Predictions of a model fitted to DFT for possibly hypothetical materials (not first-principles results)

Formula & Symmetry & Case & Functional & Remark & Result \\
\hline
Mg₄NiGe₅Ru₂ & P6/mmm, No. 191 & (101̄0) surface plane & ML-r²SCAN & - & WF 3.9 eV \\
Sc₂NP & P6₃/mmc, No. 194 & (101̄1) surface plane & ML-r²SCAN & - & surface energy σ 1.4 J/m2 \\
LaPd₃(100)/Al₄CO₄(010) & - & - & ML-r2SCAN+rVV10 & this method failed a lab check & ideal work of separation (W_sep) 1.6 J/m2 \\
Zr₃Te(100)/cubic SrZrO₃(100) & - & - & ML-r2SCAN+rVV10 & this method failed a lab check & ideal work of separation (W_sep) 2.0 J/m2 \\
ZrCr2 on Ga2AsSb(001) & - & - & ML-r²SCAN & - & interface energy 0.0 J/m2 \\
Y₂Nb & I4/mmm, No. 139 & - & ML-r²SCAN & - & shear modulus 25 GPa \\
Ba3Zn2In & P4/mmm & - & ML-r²SCAN & - & plasma energy ħω_p 4.0 eV \\
Ca₂Mn₂As₄W₂O₁₇ & Cm, No. 8 & (0 1 0) surface plane, from the bulk band edges & ML-HSE & - & ionisation energy 6.1 eV \\
Ti₉O₂N₄ & P3̄c1, No. 165 & (011̄4) surface plane & ML-GGA-PBEsol & - & surface energy σ 2.5 J/m2 \\
Mg9AgPt7 & Fd-3m & - & ML-r²SCAN & - & predicted band-gap energy 0.0 eV \\
InAl₂P₃ & Cc, No. 9 & - & ML-r2SCAN+rVV10 & - & static relative permittivity 10 \\
Y₅Pd₂ & C2/c, No. 15 & (1 0 0) surface plane & ML-r²SCAN & - & surface energy σ 1.1 J/m2 \\
WNi₄/ZnO(0001̄) contact & - & - & ML-r2SCAN with HSE06 band edges & this method failed a lab check & n-type Schottky barrier height 0.1 eV \\
In₂Sc₂GaFe₃O₁₂ & P1̄, No. 2 & - & ML-HSE & - & static relative permittivity 17 \\
LaCoB₃O₇ & Cmme, No. 67 & (0 0 1) surface plane, from the bulk band edges & ML-r2SCAN+U & - & ionisation energy 6.3 eV \\
PrHg(100)/AlAs(110) & - & - & ML-r2SCAN+rVV10 & this method failed a lab check & ideal work of separation (W_sep) 1.9 J/m2 \\